Task: estimate the ML-r²SCAN on a learned potential's paths result for Si migration by the interstitial mechanism in Nb3Fe2Si3 (Cmcm) (path: the easiest).
Answer: diffusion barrier 1.54 eV

Q: What does ML-r²SCAN+rVV10 with HSE06 band edges give for P on Si's site in Sr2MgSiTe3S (Cm) (remark: further charges may be stable)?
A: The charge-state transition level (0/-) referenced to the VBM is 1.19 eV.